Estimated by a model fitted to DFT

| Formula | Symmetry | Case | Method | Result |
|---|---|---|---|---|
| monoclinic HfO2 | P21/c | nearest-neighbor pair of an extra, interstitial Ni atom and a Mg_Hf substitution | ML-predicted HSE06 | complex binding energy, Mg_Hf(-2) + Ni_i(+2) → Mg_Hf–Ni_i(0) 1.94 eV |
| 4H-SiC | - | complex of arsenic at a carbon site and an antimony atom occupying a carbon site | ML-predicted HSE06 | association energy for As_C(+1) + Sb_C(+1) + 2 e⁻ → As_C–Sb_C(0) -0.49 eV |